A fitted model's guesses.

| compound | space group | method | remark | result |
|---|---|---|---|---|
| Ti₂MoRe(111) surface | Fm3̄m, cubic | ML-DFT (PBEsol) | - | work function 3.9 eV |
| single-layer PdS₂ supported on Cu(100) | - | ML-r2SCAN+rVV10 with HSE06 band edges | this method failed a lab check | electron barrier 0.6 eV |
| PdSn4 on InAlAs2(001) | - | ML-r2SCAN with HSE06 band edges | this method failed a lab check | electron barrier 0.6 eV |
| Nb₃Au₂ on top of β-Ga₂O₃(100) | - | ML-DFT (r2SCAN) | - | interface energy -0.3 J/m² |
| NbRhS₄ | R3, rhombohedral | ML-r2SCAN+rVV10 | - | mean electron effective mass 1.1 electron masses |
| amorphous Si60Sc30Al10 oxide | - | ML-r2SCAN+rVV10 | a learned potential made the glass | Young's modulus 81 GPa |
| Sn2Te3 | P63mc | ML-optB86b-vdW | - | predicted band gap 0.0 eV |
| monolayer WSSe (S side down) on CoSi2(110) | - | ML-r2SCAN+rVV10 with HSE06 band edges | this method failed a lab check | electron barrier 0.6 eV |